{"compound": "Cd6O8Sn (111) surface", "space_group": "Fm-3m, no. 225", "method": "ML-r²SCAN", "ionization potential (IP) [eV]": 5.41}
{"compound": "Bi2Lu2PaRbTe9", "space_group": "P-1, no. 2", "method": "ML-r²SCAN+rVV10", "average electron effective mass [m_e]": 10.3}
{"compound": "F-43m GaN(110) with a P-3m1 SnSe2(0001) overlayer", "method": "ML-r²SCAN+rVV10", "remark": "this method failed a lab check", "work of interfacial separation [J/m2]": 0.45}
{"compound": "Ir9Li5Ni5Rh6Ti5", "space_group": "Pm, no. 6", "method": "ML-r²SCAN", "modulus of rigidity (G) [GPa]": 98}
{"compound": "InxGa1−xAs (x = 0.8125)/AlAs1−xSbx (x = 0.25) heterojunction on GaAs(001)", "method": "ML-HSE06 + spin-orbit coupling", "remark": "this method failed a lab check", "electron barrier from In0.8125Ga0.1875As into AlAs0.75Sb0.25 [eV]": 0.64}
{"compound": "glassy silicon lanthanum oxynitride (La/(Si+La) = 0.12, N/(N+O) = 0.88)", "method": "ML-r²SCAN with HSE06's shift", "remark": "a learned potential made the glass; this method failed a lab check", "predicted Tauc optical gap [eV]": 4.40}
{"compound": "glassy Si0.65Zn0.23Mg0.07Al0.05O1.675", "method": "ML-r²SCAN with HSE06's shift", "remark": "a learned potential made the glass; this method failed a lab check", "predicted Tauc optical gap [eV]": 4.93}
{"compound": "glassy Sn0.64Si0.36O2", "method": "ML-r²SCAN+rVV10", "remark": "a learned potential made the glass", "formation energy per atom (E_form) [eV/atom]": -2.12}